Compound & Symmetry & Case & Theory & Remark & Result \\
\hline
Li4Sc3PuSe8 & R-3m & - & ML-r2SCAN+rVV10 & without LO-TO splitting & ω_max(Γ) 306 1/cm \\
amorphous B64Si22Sb14 oxide & - & - & ML-r2SCAN+rVV10 & a learned potential made the glass & E 34.2 GPa \\
Cd(0001)/Si-terminated X1 oxyorthosilicate-structured La₂SiO₅(010) & - & - & ML-r2SCAN+rVV10 & this method failed a lab check & ideal work of separation 0.53 J/m^2 \\
bcc niobium & - & dilute Cd solute & ML-r²SCAN & - & solution energy E_sol (elemental solute reference) 0.49 eV \\